# Properties predicted by machine learning for known or invented materials (not calculations)

| formula | space group | system | theory | remark | result |
|---|---|---|---|---|---|
| Si0.5Ge0.5/GaP on GaAs(001) | - | - | ML-HSE06+SOC | this method failed a lab check | barrier height for holes going from the first layer to the second layer 0.45 eV |
| Sn3Au/a-Al2O3 | - | - | ML-DFT-r2SCAN | a learned potential made the glass; this method failed a lab check | EWF 4.28 eV |
| Sb2TeSe2(0001) [R3m]/Bi2Te2Se(0001) [R-3m] | - | - | ML-r2SCAN+rVV10 | this method failed a lab check | ideal work of separation (W_sep) 0.30 J m-2 |
| Mg3AlN3 | R3m | (11-20) surface | ML-DFT-r2SCAN | - | valence band maximum below the vacuum level 4.06 eV |
| MgSb2O6(100) [P42/mnm]/BaZrN2(001) [P4/nmm] | - | - | ML-r2SCAN+rVV10 | this method failed a lab check | ideal work of separation (W_sep) 0.96 J m-2 |
| GaP0.0625As0.9375/GaSb0.625As0.375 heterojunction, pseudomorphic on Al0.25Ga0.75As(001) | - | - | ML-HSE06+SOC | this method failed a lab check | barrier height for holes going from the first layer to the second layer -0.82 eV |
| CdLa2Pa2N6 | I4/mmm, no. 139 | (101)-oriented surface, from the bulk band edges | ML-DFT-HSE06 | - | valence band maximum below the vacuum level 3.94 eV |
| ZrTe3 contact to CdZnTe2(001) | - | - | ML-r2SCAN with HSE06 band edges | this method failed a lab check | barrier height ΦBn 0.94 eV |
| CdZn4O4S | Imm2, no. 44 | Gd substitutional on Cd (Gd_Cd) | ML-DFT-HSE06 | further charges may be stable; 4f levels left out | charge-state transition level (0/1+) referenced to the VBM 1.84 eV |
| Ca2MgCd6S9 | P21/c | (001) surface, from the bulk band edges | ML-DFT-r2SCAN | - | valence band maximum below the vacuum level 6.14 eV |
| TiRh2 | Immm, no. 71 | (101)-oriented surface | ML-DFT-r2SCAN | - | WF 4.59 eV |
| R-3m CuInO2(11-20) on P63/mmc BN(0001) | - | - | ML-r2SCAN+rVV10 | this method failed a lab check | ideal work of separation (W_sep) 0.46 J m-2 |
| Sr5Mg3Se8 | R-3m, no. 166 | - | ML-r2SCAN+rVV10 | - | bulk modulus B0 52 GPa |
| Sm3Sc2Ga4Ge6PtRh7 | Amm2, no. 38 | - | ML-DFT-r2SCAN | - | ΔHf -0.91 eV atom⁻¹ |
| amorphous Ga56S23Si21 oxide | - | - | ML-DFT-r2SCAN | a learned potential made the glass | dielectric constant κ (static) 6.86 |
| Mg9Si6Sn2Pd23 | P-31m | - | ML-DFT-r2SCAN | - | shear modulus 38.3 GPa |